# Properties predicted by machine learning (not first-principles results)

Task: estimate the ML-r2SCAN+rVV10 result for a film of rhombohedral silver indium oxide (01-12) on orthorhombic antimony trisulfide (100) (remark: this method failed a lab check).
Answer: ideal work of separation 0.50 J/m^2

Q: What does ML-r2SCAN+rVV10 give for a film of hexagonal zinc oxide (11-20) on half-Heusler yttrium platinum antimonide (100) (remark: this method failed a lab check)?
A: The ideal work of separation is 1.47 J/m^2.

Task: estimate the ML-r2SCAN+rVV10 result for a film of trigonal magnesium bromide (0001) on hexagonal gallium nitride (10-10) (remark: this method failed a lab check).
Answer: ideal work of separation 0.29 J/m^2

Q: What does ML-r2SCAN+rVV10 give for a film of trigonal lanthanum oxyselenide (01-11) on CsCl-type TmTl(110) (remark: this method failed a lab check)?
A: The ideal work of separation is 1.20 J/m^2.

Q: What does ML-r2SCAN+rVV10 give for a film of hexagonal carbon(0001) on C15 MgCu2(100) (remark: this method failed a lab check)?
A: The ideal work of separation is 0.55 J/m^2.

Q: What does ML-r2SCAN+rVV10 give for a film of fcc silver(111) on α-Zn2SiO4(21-31) (remark: this method failed a lab check)?
A: The ideal work of separation is 1.06 J/m^2.

Task: estimate the ML-r2SCAN+rVV10 result for a film of monoclinic tantalum ditelluride (20-1) on orthorhombic RuGa2(001) (remark: this method failed a lab check).
Answer: ideal work of separation 1.08 J/m^2

Task: estimate the ML-r2SCAN+rVV10 result for Fd-3m ZrMo2(111) on P42/mnm SnO2(110) (remark: this method failed a lab check).
Answer: ideal work of separation 3.86 J/m^2